Machine-learning estimates for known or invented materials (not first-principles results).

When Sr0.5Pb0.5ZrO3/BaHf0.75Sn0.25O3 on LaScO3(001) is calculated with an ML model of a dielectric-dependent hybrid with spin–orbit coupling (remark: this method failed a lab check), the CBO (second layer relative to the first layer) is 0.72 eV.

We ran an ML model of a dielectric-dependent hybrid with spin–orbit coupling on BiAlO3/KNb0.5Sb0.5O3 on LSAT(001) (remark: this method failed a lab check) and found that its CBO (second layer relative to the first layer) is 1.15 eV.

When the β-Ga2O3/β-AlxIn1−xGaO3 (x = 0.5) heterojunction (substrate: β-Al0.5Ga1.5O3(001)) is calculated with an ML model of a dielectric-dependent hybrid with spin–orbit coupling (remark: this method failed a lab check), the CBO (second layer relative to the first layer) is -0.09 eV.

We ran an ML model of a dielectric-dependent hybrid with spin–orbit coupling on the PbTiO3/KSbO3 heterojunction (substrate: LaScO3(001)) (remark: this method failed a lab check) and found that its CBO (second layer relative to the first layer) is -2.20 eV.